Crystal & Space group & System & Theory & Remark & Result \\
\hline
orthorhombic SrHfO$_{3}$ & Pnma & interstitial O (O$_{i}$), Δμ at the growth limit of lowest defect ΔH$_{f}$ & ML-r2SCAN with HSE06 band edges & further charges may be stable & midgap formation energy 1.69 eV \\
YC$_{2}$ in contact with GaAs(100) & - & - & ML-r2SCAN with HSE06 band edges & this method failed a lab check & electron Schottky barrier 0.41 eV \\
Na$_{2}$Ta$_{2}$WS$_{6}$(130) & Cmc2$_{1}$ & - & ML-r²SCAN & - & ionization potential (IP) 3.93 eV \\
amorphous W$_{0.93}$Sr$_{0.07}$O$_{x}$N$_{y}$ (N/(N+O) = 0.11) & - & - & ML-r2SCAN with HSE06's shift & a learned potential made the glass; this method failed a lab check & predicted Tauc gap energy E$_{T}$ 3.67 eV \\
amorphous Si$_{0.57}$Al$_{0.34}$Y$_{0.09}$O$_{x}$N$_{y}$ (N/(N+O) = 0.11) & - & - & ML-r²SCAN & a learned potential made the glass & formation energy E$_{f}$ -2.81 eV/atom \\
Al15Cu2Rh & Cmmm & - & ML-r²SCAN & - & formation energy from the elements -0.14 eV/atom \\
TaCu$_{3}$Si$_{2}$ & Cmcm & - & ML-r²SCAN & - & rigidity modulus 80 GPa \\
Zr$_{4}$In$_{2}$S & C2/m & - & ML-r²SCAN & - & formation energy from the elements -0.75 eV/atom \\
NaCaZrTaO$_{6}$ & P-31c & - & ML-r2SCANh & - & predicted band gap 5.51 eV \\
Mg$_{3}$ZnTe$_{4}$ & P-4m2 & Li substitutional on Mg (Li$_{Mg}$), Δμ at the growth limit of lowest defect ΔH$_{f}$ & ML-r2SCAN+rVV10 with HSE06 band edges & further charges may be stable & midgap formation energy 0.10 eV \\
amorphous SiO2/HfO2 with an oxide layer of 75% U and 25% Nb & - & - & ML-r²SCAN & a learned potential made the glass; this method failed a lab check; the HfO2 is largely crystalline & gate threshold voltage shift -0.248 V \\
ZrNbRu2Si2 & Pm & - & ML-r²SCAN & - & rigidity modulus 85 GPa \\